Estimates for ideal, clean interfaces

Calculations on the TaSi2 (10-11)/GeSe (100) interface with ML-predicted r²SCAN+rVV10 (remark: this method failed a lab check: work of separation) yield an interfacial work of separation of 1.06 J/m^2.